Neural-network predictions (not first-principles results):

We ran ML-HSE on LiSrAs (10-10) (P63/mmc) (from the bulk band edges) and found that its conduction band minimum below the vacuum level is 1.34 eV.